Machine-learning estimates, not calculations

{"formula": "P6₃/mmc titanium monoselenide (101̄0) deposited on Pmmn TaNi₃(010)", "xc": "ML-predicted r2SCAN+rVV10", "interface separation energy [J/m2]": 3.1}
{"formula": "Ima2 barium indate (100) deposited on Cmce Ba₂PdF₆(100)", "xc": "ML-predicted r2SCAN+rVV10", "interface separation energy [J/m2]": 1.8}
{"formula": "P-3m1 Ag2F(10-10) on P4/mmm MnPt(001)", "xc": "ML-predicted r2SCAN+rVV10", "interface separation energy [J/m2]": 2.7}
{"formula": "P-4m2 HgCdTe2(001) [zincblende (100)] on Pnma ThSe2(100)", "xc": "ML-predicted r2SCAN+rVV10", "interface separation energy [J/m2]": 0.3}